(0001)-oriented rhombohedral Cs3Sr4Ca2Nb9O30 surface (R-3m), from the bulk band edges by ML-HSE06 => E_vac − E_VBM 5.4 eV
Pt(111) deposited on ThO2(110) by ML-r²SCAN+rVV10 with HSE06 band edges => n-type SBH 4.0 eV
(101)-oriented tetragonal NaSi2As3 surface (P42/nmc), from the bulk band edges by ML-r²SCAN => E_vac − E_VBM 4.4 eV
InAs0.4375P0.5625/In0.3125Ga0.6875Sb on AlAs0.25Sb0.75(001) by ML-HSE06 + SOC (remark: this method failed a lab check) => CBO (second layer − the first layer) 0.6 eV
Fe3UO8 (P2) by ML-r²SCAN+U (remark: without LO-TO splitting) => maximum zone-center phonon frequency (no LO-TO splitting) 742 cm-1
(113)-oriented orthorhombic Er2Pt9Al3 surface (Cmcm) by ML-RPBE => E_ads(S) from RPBE -1.6 eV
P21/m Nb2Se3(10-1) with a F-43m AlAs(110) overlayer, coincidence cell 2 by ML-r²SCAN+rVV10 (remark: this method failed a lab check) => ideal work of separation 0.4 J/m^2
cubic Mg3Pt2Ag (Fd-3m) by ML-r²SCAN => intrinsic resistivity at 300 K 11 micro-ohm cm
Na4BaSe3 (R-3m) by ML-r²SCAN+rVV10 => predicted electronic band gap 2.7 eV
(101)-oriented monoclinic HoNa16In15Se16S16 surface (C2) by ML-r²SCAN => E_surf 0.4 J/m^2
monoclinic RbBePaS4 (P21/m) by ML-HSE06 => predicted electronic band gap 2.0 eV
trigonal AuGeTe (P3m1) by ML-r²SCAN => intrinsic resistivity at 300 K 19 micro-ohm cm
hexagonal Tb3CuSiSe7 (P63), Cu vacancy by ML-DD-RSH-CAM (remark: further charges may be stable; 4f levels left out) => acceptor ionization energy (0/1-) 0.3 eV
Ni6IrZn5 (Immm) by ML-r²SCAN => predicted electronic band gap 0.0 eV
orthorhombic LiZr3Si5Ba (Cmcm) by ML-r²SCAN => predicted electronic band gap 0.0 eV
melt-quenched amorphous Si0.46B0.28Ta0.14Y0.12Ox by ML-r²SCAN+rVV10 (remark: a learned potential made the glass) => ΔE_form -3.0 eV atom⁻¹